Values estimated by a neural network for materials that may not exist (not calculations):

crystal & symmetry & functional & predicted VBM–CBM gap [eV] \\
\hline
GaFe2P3O12 & C2 & ML-DFT-HSE06 & 4.31 \\